Within ML-r²SCAN+D3, non-crystalline As-Te-Si (30 at.% Te and 6 at.% Si, balance As) (remark: a learned potential made the glass) is found to have a predicted gap without tail states of 1.15 eV.
Sr4Ca3Te7S9 [P1] (at a temperature of 300 K) was studied in ML-r²SCAN+rVV10, where its isotopically pure lattice thermal conductivity equals 0.74 W/(m K).
the Ga-Ti-Sn compound GaTi15Sn4 [P4/mmm] was studied in ML-r²SCAN, where its plasma frequency equals 2.05 eV.
ordered Na0.5Li3.5CrO5 [P6_322] was studied in ML-r²SCAN, where its static dielectric constant equals 9.7.
Within ML-r²SCAN+rVV10, Pb(001) on Ta2C(01−12) (anti-CdI2 structure) (remark: this method failed a lab check) is found to have a work of separation of 2.23 J/m².
Within ML-r²SCAN+U, RbV(CO3)F [P-6c2] (remark: without LO-TO splitting) is found to have a highest zone-center phonon of 1565 cm⁻¹.
Within ML-r²SCAN, the barium cobalt fluoride BaCo4F12 [P4/mmm] is found to have a predicted band gap of 0.00 eV.
Within ML-r²SCAN, the cesium carbide Cs3C14 [C2/m] is found to have a shear modulus of 48.7 GPa.
orthorhombic PdSi(101) deposited on orthorhombic La2TiO5(010) was studied in ML-r²SCAN+rVV10 with HSE06 band edges (remark: this method failed a lab check), where its electron barrier equals 1.76 eV.
Within ML-HSE06, on the structure from r²SCAN, RaCaSn3Ir4S12 [P2_1] is found to have an electronic permittivity in HSE06 of 8.6.
Within ML-r²SCAN, the (111) surface plane of Co-Mo-Ru-W compound CoMo8Ru3W4 [Fmm2] is found to have a work function of 4.32 eV.
spinel CdLa2Se4 was studied in ML-GW (G0W0 from r²SCAN), where its predicted band gap equals 1.91 eV.
O-site Cl in barium oxide BaO [Fm-3m] was studied in ML-r²SCAN with HSE06 band edges (remark: further charges may be stable), where its transition level above valence band (+1/0) equals 3.34 eV.
The (010) surface plane of Pd-Zn compound Pd3Zn23 [Pm] was studied in ML-r²SCAN, where its surface energy equals 1.03 J/m².
Within ML-r²SCAN+rVV10, LiRhSiSe4(301) [I-4] is found to have a surface energy of 0.71 J/m².
Within an ML model of a dielectric-dependent hybrid+SOC, the junction between Ca0.5Pb0.5HfO3 and Ba0.5Pb0.5TiO3 grown on BiScO3(001) (remark: this method failed a lab check) is found to have a hole barrier from the first layer into the second of 0.20 eV.
amorphous Sn59Si28Zn7In6 oxide was studied in ML-r²SCAN (remark: a learned potential made the glass), where its static dielectric constant equals 11.2.
Within ML-r²SCAN, the Ba-In-Zn compound BaInZn [P6_3/mmc] is found to have a bulk modulus of 32.2 GPa.
Within ML-HSE06, the silver yttrium tungsten oxide AgYW2O8 [I-4] is found to have an electronic permittivity of 4.09.
Within ML-r²SCAN+rVV10, bilayer In2S5 (remark: this method failed a lab check) is found to have a work of separation of 0.380 J/m².
Within ML-r²SCAN, Ru alloyed with Pd (T = 650 K) is found to have a free energy of segregation to grain boundaries of -0.38 eV.
cubic SiGe(110) with an orthorhombic Co2Si(001) overlayer was studied in ML-r²SCAN+rVV10 (remark: this method failed a lab check), where its work of separation equals 3.26 J/m².
Within ML-RPBE, the (100) surface plane of rhenium antimonide Re11Sb8 [Pnma] is found to have an adsorption energy of H by RPBE of -0.38 eV.
Within ML-r²SCAN, Hf2TiVTe2 [P4mm] is found to have a predicted band gap of 0.00 eV.
Within ML-HSE06+SOC, the junction between Al0.125Ga0.875As and In0.125Al0.6875Ga0.1875As grown on GaAs(001) (remark: this method failed a lab check) is found to have a hole barrier from the first layer into the second of 0.27 eV.
Within ML-r²SCAN+rVV10 with HSE06 band edges, CuAu(101) on MgF2(100) (rutile structure) is found to have an electron barrier of 2.98 eV.
Within ML-r²SCAN, Pt3Si on amorphous SiO2 (remark: a learned potential made the glass; this method failed a lab check) is found to have an effective work function of 4.92 eV.
Mo(110) on a pseudobrookite-type Ta3N5(011) substrate was studied in ML-r²SCAN+rVV10 with HSE06 band edges, where its electron barrier equals 0.22 eV.
Within ML-r²SCAN, a dilute Zn solute in Rh [Fm-3m] is found to have a heat of solution from its element of -0.59 eV.
rhombohedral SmSI(0001) with an orthorhombic AlInN2(110) [wurtzite (10-10)] overlayer was studied in ML-r²SCAN+rVV10 (remark: this method failed a lab check), where its work of separation equals 0.28 J/m².
Na2SiBi2 [Ibam] was studied in ML-HSE06, where its predicted band gap equals 0.09 eV.
La3Ni3TeO13(010) [C2] was studied in ML-r²SCAN, where its ionization energy equals 5.01 eV.